# A fitted model's guesses for materials that may not exist (not calculations)

ML-HSE06 hybrid DFT run on a-Si-Ta-Mg-O (cation ratio Si:Ta:Mg = 59:27:14) (remark: a learned potential made the glass) finished: estimated gap with tail states = 5.00 eV
ML-r2SCAN meta-GGA run on B4 C5 Cu1 Li4 Mg2 in P-4m2, no. 115 finished: shear modulus = 110 GPa
ML-r2SCAN+rVV10 with HSE06 band edges run on cubic SrTiO3(110)/cubic SrTiO3(110) heterojunction, coincidence cell 2 finished: valence offset (film less substrate) = -0.01 eV
ML-r2SCAN with HSE06 band edges run on Ag2 Be1 S4 Sn1 in I-4, no. 82, Al_{Sn} (remark: further charges may be stable) finished: transition level above valence band (0/-1) = 0.14 eV
ML-r2SCAN meta-GGA run on YSc5In2 in Pbam finished: formation energy = -0.33 eV per atom
ML-r2SCAN meta-GGA run on BaYAl4Ge2Ru2 in P4mm finished: bulk modulus = 78 GPa
ML-r2SCAN+rVV10 run on K2Si3Cl8 in C2/m finished: hole mass = 4.9 m_e
an ML model of a dielectric-dependent hybrid + SOC run on SrSnO3–Pb0.5Sr0.5TiO3 heterointerface, (001) orientation, at the in-plane lattice constant of KTaO3 (remark: this method failed a lab check) finished: hole barrier from the first layer into the second = -1.69 eV
ML-r2SCAN+rVV10 run on As4 Ge1 La2 in P-4m2, no. 115 finished: plasma frequency = 4.60 eV
ML-r2SCAN meta-GGA run on Y3Zr6Hg4B16 in P3 finished: estimated band gap = 0.00 eV
ML-r2SCAN+U+rVV10 run on tellurium(VI) oxide (TeO3) in Imm2, no. 44 finished: shear modulus = 63 GPa
ML-r2SCAN meta-GGA run on amorphous SiO2–HfO2 dielectric stack incorporating an interlayer of thulium oxide (remark: a learned potential made the glass; this method failed a lab check; the HfO2 is largely crystalline) finished: threshold shift = -0.244 V
ML-r2SCAN+rVV10 with HSE06 band edges run on Fm-3m Cu(111) on F-43m GaAs(110) (remark: this method failed a lab check) finished: electron barrier = 0.62 eV
ML-r2SCAN+rVV10 run on amorphous Lu/Hf-doped Al2O3 (14 cation % Lu and 10 cation % Hf) (remark: a learned potential made the glass) finished: Young's modulus = 146 GPa
ML-HSE06, on the structure from r2SCAN run on Fr1 O8 P2 W1 in C2/m, no. 12 finished: electronic permittivity in HSE06 = 2.92
ML-r2SCAN meta-GGA run on Ca1 Sc8 Si9 in Cmcm, no. 63 finished: plasma frequency = 2.53 eV
ML-r2SCAN meta-GGA run on CrCoAs in C2221 finished: estimated band gap = 0.00 eV
ML-r2SCAN+rVV10 with HSE06 band edges run on 1L-GeS supported on ZrSiS (remark: this method failed a lab check) finished: electron barrier = 1.60 eV
ML-r2SCAN meta-GGA run on Ba3 Mg1 O12 Ti4 in I4mm, no. 107, Ba and Mg on each other's sites, charge: 0 finished: energy to exchange two nearby atoms = 2.34 eV
ML-r2SCAN+U run on Na16Cr15MoO48 in P-1 finished: shear modulus = 33.7 GPa
ML-r2SCAN+rVV10 run on Nb2AgS4 homobilayer (remark: this method failed a lab check) finished: work of separation = 0.406 J/m²
an ML model of a dielectric-dependent hybrid + SOC run on KNbO3–Sr0.5Pb0.5Sn0.75Ge0.25O3 heterointerface, (001) orientation, at the in-plane lattice constant of KTa0.75Nb0.25O3 (remark: this method failed a lab check) finished: hole barrier from the first layer into the second = -0.51 eV
ML-DFT (PBEsol) run on Hf1 Nb6 Te5 in P3m1, no. 156 finished: resistivity at 300 K = 118 μΩ cm
ML-r2SCAN meta-GGA run on Co2 Si1 Ti1 in Fm-3m, no. 225 finished: plasma frequency = 3.01 eV